Estimates for ideal, clean interfaces

Crystal & Theory & Remark & Work of separation [J/m²] \\
\hline
Pnma SrIn2O4(001) on Fm-3m HoN(100) & ML-r²SCAN+rVV10 & - & 1.59 \\
V3B2(110)/HgI2(001) interface & ML-r²SCAN+rVV10 & this method failed a lab check: work of separation & 2.35 \\